Estimated by a model fitted to DFT

ML-predicted r2SCAN+rVV10 run on Pd (001)/B-type pentoxide-type Nb2O5 (110) stack (remark: this method failed a lab check: a work of adhesion's change between two substrates) finished: interfacial cleavage energy = 1.17 J m⁻²
ML-predicted r2SCAN+rVV10 run on Cmcm Nb2B3(111) on Fm-3m Al(110) finished: work of separation (WoS) = 2.75 J m⁻²
ML-predicted r2SCAN+rVV10 run on Pm-3m CoAl(100) on P42/mnm SnO2(110) (remark: this method failed a lab check: work of separation) finished: work of separation (WoS) = 2.87 J m⁻²
ML-predicted r2SCAN+rVV10 run on P-3m1 Ta2C(10-10) on F-43m BN(110) (remark: this method failed a lab check: work of separation) finished: work of separation (WoS) = 2.53 J m⁻²
ML-predicted r2SCAN+rVV10 run on Y2BiO2 (101) covered by TmAu (110) finished: work of separation (WoS) = 1.65 J m⁻²
ML-predicted r2SCAN+rVV10 run on Cmcm Fe3Al2Si4(001) on Pm-3n V3Si(100) finished: work of separation (WoS) = 4.54 J m⁻²
ML-predicted r2SCAN+rVV10 run on tetragonal HfO2 (001) covered by Pd3Sn (100) (remark: this method failed a lab check: work of separation) finished: work of separation (WoS) = 1.24 J m⁻²
ML-predicted r2SCAN+rVV10 run on ZnSnP2 (101) covered by BeO (10-10) finished: work of separation (WoS) = 0.41 J m⁻²
ML-predicted r2SCAN+rVV10 run on Ta (110) covered by SmRh (110) finished: work of separation (WoS) = 3.72 J m⁻²
ML-predicted r2SCAN+rVV10 run on Pnnm RuAs2(101) on Pa-3 RuTe2(100) finished: work of separation (WoS) = 1.96 J m⁻²
ML-predicted r2SCAN+rVV10 run on BaHI (001) covered by CrB (010) (remark: this method failed a lab check: work of separation) finished: work of separation (WoS) = 0.73 J m⁻²
ML-predicted r2SCAN+rVV10 run on Ca3Ti2O7 (100) covered by In (110) (remark: this method failed a lab check: work of separation) finished: work of separation (WoS) = 0.67 J m⁻²